# Predictions of a model fitted to DFT for possibly hypothetical materials

ML-r²SCAN+rVV10 run on K2CaNpSe4 in P2/m, #10 finished: enthalpy of formation = -1.81 eV/atom
ML-rev-vdW-DF2 run on MgBe2ZnTe4 in I-4, #82 finished: enthalpy of formation = -0.46 eV/atom
ML-r2SCAN run on Ta3VIr4 in P2/m, #10 finished: enthalpy of formation = -0.61 eV/atom
ML-PBEsol run on MnTc2Si in P4/mmm, #123 finished: enthalpy of formation = -0.28 eV/atom